Estimated by a model fitted to DFT

{"compound": "diamond-cubic Ge", "space_group": "Fd-3m", "system": "Al on Ge's site next to interstitial Cu", "method": "ML-estimated HSE06", "binding energy of the complex (Fermi level in the middle of the gap, energy cost of separating the pair) [eV]": 0.42}
{"compound": "4H-SiC", "system": "N–Cl defect pair (N_i–Cl_Si)", "method": "ML-predicted HSE06", "binding energy of the complex (Cl_Si^• + N_i′ -> (Cl_Si–N_i)^×, energy cost of separating the pair) [eV]": 2.6}